GaAsSb (25% Sb)/AlAsP (31.25% P) heterostructure, pseudomorphic on GaAs(001) | ML-HSE06+SOC (remark: this method failed a lab check) | conduction-band offset (second layer minus the first layer): -0.10 eV
AlAs/GaAsP (75% P) heterostructure, pseudomorphic on GaAs(001) | ML-HSE06+SOC (remark: this method failed a lab check) | conduction-band offset (second layer minus the first layer): 0.05 eV
AlAs0.1875P0.0625Sb0.75/Hg0.375Mg0.625Se on InP(110) | ML-HSE06+SOC (remark: this method failed a lab check) | conduction-band offset (second layer minus the first layer): -0.75 eV
AlGaP (56.25% Al)/In0.4375Ga0.5625As0.3125P0.6875 heterostructure, pseudomorphic on Al0.875Ga0.125As(001) | ML-HSE06+SOC (remark: this method failed a lab check) | conduction-band offset (second layer minus the first layer): 0.13 eV
InGaP (62.5% In)/In0.4375Al0.5625As0.75P0.25 heterostructure, pseudomorphic on InP(001) | ML-HSE06+SOC (remark: this method failed a lab check) | conduction-band offset (second layer minus the first layer): 0.32 eV
InGaAs (81.25% In)/ZnTe heterostructure, pseudomorphic on CdSe(001) | ML-HSE06+SOC (remark: this method failed a lab check) | conduction-band offset (second layer minus the first layer): 1.53 eV
InGaAs (50% In)/ZnS0.25Se0.0625Te0.6875 heterostructure, pseudomorphic on AlAs(001) | ML-HSE06+SOC (remark: this method failed a lab check) | conduction-band offset (second layer minus the first layer): 0.85 eV
GaAs/In0.1875Al0.75Ga0.0625P heterostructure, pseudomorphic on GaAs(110) | ML-HSE06+SOC (remark: this method failed a lab check) | conduction-band offset (second layer minus the first layer): -0.01 eV
Zn0.5625Cd0.4375S/GaAs0.125P0.875 on MgS0.6875Se0.3125(001) | ML-HSE06+SOC (remark: this method failed a lab check) | conduction-band offset (second layer minus the first layer): 0.26 eV
InP/In0.1875Al0.8125As0.5625Sb0.4375 heterostructure, pseudomorphic on In0.875Al0.125As(001) | ML-HSE06+SOC (remark: this method failed a lab check) | conduction-band offset (second layer minus the first layer): 0.72 eV
Al0.625Ga0.375As0.0625Sb0.9375/MgSe on InAs(001) | ML-HSE06+SOC (remark: this method failed a lab check) | conduction-band offset (second layer minus the first layer): -0.26 eV
InGaAs (68.75% In)/InGaAs (31.25% In) heterostructure, pseudomorphic on Ge(110) | ML-HSE06+SOC (remark: this method failed a lab check) | conduction-band offset (second layer minus the first layer): 0.19 eV